These calculated values have been blurred a little, so none is exact.

For a system consisting of the gallium impurity occupying silicon site 4 in plane 3, surrounded by 4 Si, at an amorphous Ti0.50Si0.50 contact on silicon (sample 14), the approximate HSE06+SOC change in electron Schottky barrier height is about 0.2 eV.
The change in electron Schottky barrier height for Al for Si in plane 2 (site 1, with 1 Ge and 3 Si as neighbours) at a contact of amorphous Ti0.62(Si,Ge)0.38 on Si0.5Ge0.5, sample 3, according to approximate HSE06+SOC, is 0.0 eV.
The entry for Al for Si in plane 1 (site 5, with 1 Ti and 4 Si as neighbours) at a contact of amorphous Ti0.50Si0.50 on Si, wide sample 6 records the approximate HSE06+SOC change in electron Schottky barrier height as about 0.12 eV.
Note that the approximate r2SCAN (VASP, relaxed, force limit: 0.01) change in electron Schottky barrier height for the phosphorus impurity occupying silicon site 1 in plane 4, surrounded by 4 Si, at an amorphous Ti0.33Si0.67 contact on silicon (sample 1) is about -0.75 eV.
